# Properties predicted by machine learning for known or invented materials (not first-principles results)

We ran ML-r2SCAN+rVV10 on α2-Ti₃Al(0001)/cubic CoSi(110) (remark: this method failed a lab check) and found that its ideal work of separation is 4.2 J/m².

When P42/mnm CoGa3(001) on Fd-3m LaPt2(111) is calculated with ML-r2SCAN+rVV10 (remark: this method failed a lab check), the ideal work of separation is 3.2 J/m².

When bcc Na(110)/cubic CoAl₂O₄(100) is calculated with ML-r2SCAN+rVV10 (remark: this method failed a lab check), the ideal work of separation is 1.7 J/m².

When tetragonal SnF₄(001)/rhombohedral Ga₂O₃(101̄1) is calculated with ML-r2SCAN+rVV10 (remark: this method failed a lab check), the ideal work of separation is 0.6 J/m².

We ran ML-r2SCAN+rVV10 on tetragonal TaO₂(100)/cubic Rb₂Se(111) (remark: this method failed a lab check) and found that its ideal work of separation is 0.3 J/m².

We ran ML-r2SCAN+rVV10 on Fm-3m CoSi2(111) on R3m GeTe(11-20) (remark: this method failed a lab check) and found that its ideal work of separation is 1.2 J/m².

We ran ML-r2SCAN+rVV10 on monoclinic TiS₃(001)/CaB₂O₄(001) [Pnma] (remark: this method failed a lab check) and found that its ideal work of separation is 0.3 J/m².

When Cmcm SnSe(010) on Fd-3m Ge(100) is calculated with ML-r2SCAN+rVV10 (remark: this method failed a lab check), the ideal work of separation is 0.8 J/m².

We ran ML-r2SCAN+rVV10 on tetragonal ZrH₂(101)/1T'-MoTe₂(001) (remark: this method failed a lab check) and found that its ideal work of separation is 0.9 J/m².

When orthorhombic ZrSi(001)/tetragonal InBi(001) is calculated with ML-r2SCAN+rVV10 (remark: this method failed a lab check), the ideal work of separation is 1.2 J/m².

We ran ML-r2SCAN+rVV10 on fcc Au(111)/cubic Cs₂TeBr₆(100) (remark: this method failed a lab check) and found that its ideal work of separation is 0.3 J/m².

We ran ML-r2SCAN+rVV10 on Pnnm InS(100) on Fd-3m Si(100), fit 3 (remark: this method failed a lab check) and found that its ideal work of separation is 1.3 J/m².

We ran ML-r2SCAN+rVV10 on Cmce BaSiN2(010) on P42/nmc HfO2(100) (remark: this method failed a lab check) and found that its ideal work of separation is 0.9 J/m².

When Cmce Ba5Sb4(100) on P63/mmc MoSe2(0001) is calculated with ML-r2SCAN+rVV10 (remark: this method failed a lab check), the ideal work of separation is 0.4 J/m².

When Pm-3m ScPd3(110) on P63/m Si3N4(10-10) is calculated with ML-r2SCAN+rVV10 (remark: this method failed a lab check), the ideal work of separation is 2.9 J/m².

We ran ML-r2SCAN+rVV10 on hexagonal TaB₂(101̄1)/rutile CoF₂(101) (remark: this method failed a lab check) and found that its ideal work of separation is 1.1 J/m².

When chalcopyrite CuAlTe₂(110)/cubic Y₃Al₅O₁₂(110) is calculated with ML-r2SCAN+rVV10 (remark: this method failed a lab check), the ideal work of separation is 1.3 J/m².

When P21 Te2O5(001) on F-43m TiNiSn(110) is calculated with ML-r2SCAN+rVV10 (remark: this method failed a lab check), the ideal work of separation is 2.7 J/m².

When Cmcm YSi(001) on F-43m ScNiSb(110) is calculated with ML-r2SCAN+rVV10 (remark: this method failed a lab check), the ideal work of separation is 1.9 J/m².

We ran ML-r2SCAN+rVV10 on monoclinic Ta₂Se₃(101̄)/cubic PtP₂(100) (remark: this method failed a lab check) and found that its ideal work of separation is 0.6 J/m².

When Im-3m Cr(100) on Pm-3m SrZrO3(100) is calculated with ML-r2SCAN+rVV10 (remark: this method failed a lab check), the ideal work of separation is 2.3 J/m².

When P63/mmc Ta3AlC2(0001) on Fd-3m C(110) is calculated with ML-r2SCAN+rVV10 (remark: this method failed a lab check), the ideal work of separation is 5.8 J/m².

We ran ML-r2SCAN+rVV10 on orthorhombic PtSi(101)/rhombohedral LiTaO₃(112̄0) (remark: this method failed a lab check) and found that its ideal work of separation is 1.2 J/m².

We ran ML-r2SCAN+rVV10 on fcc Al(110)/hexagonal WN(0001) (remark: this method failed a lab check) and found that its ideal work of separation is 5.0 J/m².

We ran ML-r2SCAN+rVV10 on cubic DyH₂(111)/cubic HoTl(110) (remark: this method failed a lab check) and found that its ideal work of separation is 1.5 J/m².

When cubic PtSn₂(111)/tetragonal Sn(110) is calculated with ML-r2SCAN+rVV10 (remark: this method failed a lab check), the ideal work of separation is 1.1 J/m².

We ran ML-r2SCAN+rVV10 on R-3m SmSI(0001) on P-1 In4Sn3O12(01-1) (remark: this method failed a lab check) and found that its ideal work of separation is 0.3 J/m².

We ran ML-r2SCAN+rVV10 on tetragonal K₂PtCl₄(100)/hexagonal GaN(0001)A, lattice match 2 (remark: this method failed a lab check) and found that its ideal work of separation is 0.5 J/m².

When rhombohedral Sb(0001)/zircon-type ZrSiO₄(110) is calculated with ML-r2SCAN+rVV10 (remark: this method failed a lab check), the ideal work of separation is 0.3 J/m².

We ran ML-r2SCAN+rVV10 on α-Ga(001)/monoclinic Zn₃Mo₂O₉(102̄) (remark: this method failed a lab check) and found that its ideal work of separation is 0.7 J/m².

We ran ML-r2SCAN+rVV10 on rhombohedral Ba₃Nb₂O₈(011̄2)/cubic BeSe(110) (remark: this method failed a lab check) and found that its ideal work of separation is 1.0 J/m².

When tetragonal WO₃(001)/monoclinic HfSe₃(001) is calculated with ML-r2SCAN+rVV10 (remark: this method failed a lab check), the ideal work of separation is 0.2 J/m².